## AlSn$_3$Zn$_2$(20$\bar{2}$1) surface (P6/mmm)
ML-r2SCAN+rVV10 results
surface energy: 0.60 J/m2

## TlScSiSeS$_3$(014) surface (P2$_1$2$_1$2$_1$)
ML-r2SCAN+rVV10 results
surface energy: 0.42 J/m2